ML-r2SCAN+rVV10 and r2SCAN predicts that AuCd2GaTe4 (R-3) has a polaronic hole mass of 0.5 m_e.
ML-r²SCAN predicts that ordered Mg<sub>2</sub>Zn<sub>0.25</sub>Cd<sub>0.75</sub>As<sub>1.5</sub>P<sub>0.5</sub> (P2<sub>1</sub>/m) has a polaronic hole mass of 0.5 m_e.
ML-r2SCAN+rVV10 and r2SCAN predicts that RbNdTe₂ (R3̄m) has a polaronic hole mass of 0.7 m_e.
ML-r2SCAN+rVV10 and r2SCAN predicts that ordered Sn<sub>0.1</sub>Ge<sub>0.9</sub>Te<sub>0.15</sub>Se<sub>0.85</sub> (P2<sub>1</sub>) has a polaronic hole mass of 0.6 m_e.